# Predictions of a model fitted to DFT for known or invented materials

ML-r2SCAN with hybrid band edges run on amorphous Mg0.5Ti0.5O1.29N0.14/Ge insulator-semiconductor interface (remark: a learned potential made the glass; this method failed a lab check) finished: electron barrier = 1.65 eV
ML-r2SCAN with hybrid band edges run on amorphous Hf0.9P0.1O2.05/Si insulator-semiconductor interface (remark: a learned potential made the glass; this method failed a lab check) finished: electron barrier = 1.71 eV